# Learned estimates of DFT results for possibly hypothetical materials (not first-principles results)

TiV2Mn2Co (P-3m1) was studied in ML-DFT (PBEsol), where its shear modulus equals 100 GPa.